Machine-learning estimates for known or invented materials (not simulated directly)

Calculations on Pa3TlAg2O9 [P-3, #147] with ML-r2SCAN yield a hole effective mass mp* of 2.64 m0. With ML-r2SCAN+rVV10, we obtain for GaB4As5 [C2, #5] a predicted band gap Eg of 1.07 eV. With ML-r2SCAN+rVV10, we obtain for amorphous Se0.54Ge0.28As0.11S0.07 (remark: a learned potential made the glass) a density ρ of 4.14 g/cm3. Calculations on Zn4Cu2Re6B12W3 [Cccm, #66] with ML-r2SCAN yield a heat of formation of -0.24 eV/atom. Calculations on amorphous Si0.46La0.36Al0.18O1.73 with ML-HSE06 (remark: a learned potential made the glass) yield a predicted gap with tail states of 5.70 eV. With ML-r2SCAN+rVV10, we obtain for a TiPtGe(100)/ZrSi(010) stack (remark: this method failed a lab check) a W_sep of 2.93 J/m2. Calculations on amorphous Te0.52Se0.48 with ML-r2SCAN with HSE06's shift (remark: a learned potential made the glass; this method failed a lab check) yield a predicted Tauc-plot optical bandgap of 0.67 eV. Calculations on LaGaN2 [P3_121, #152] with ML-r2SCAN yield a bulk modulus of 142 GPa. Calculations on crystalline TiAlN2 in contact with a-HfO2 with ML-r2SCAN (remark: a learned potential made the glass; this method failed a lab check) yield an effective workfunction Φ_eff of 3.50 eV. Calculations on CaAg2S2 [P-3m1] with ML-r2SCAN+rVV10 yield a shear modulus μ of 25.8 GPa. Calculations on Ti3VSn2C2 [P3m1, #156] with ML-r2SCAN yield a shear modulus μ of 96 GPa. With ML-r2SCAN, we obtain for Al3S3N [Pnma] an electronic part of the relative permittivity (εel) of 4.96. Calculations on MnNbO4 [P-1, #2] with ML-r2SCAN yield a shear modulus μ of 75 GPa. Calculations on P(010) with a NaH(100) overlayer with ML-r2SCAN+rVV10 with HSE06 band edges yield a valence-band offset (NaH minus P) of -0.79 eV. Calculations on amorphous silicon boron oxynitride (Si0.72B0.28O1.519N0.227) with ML-r2SCAN with HSE06's shift (remark: a learned potential made the glass; this method failed a lab check) yield a predicted Tauc-plot optical bandgap of 6.18 eV. Calculations on Ca6Ru5Cu [Cmmm, #65] with ML-r2SCAN yield a free-carrier plasma frequency of 3.58 eV.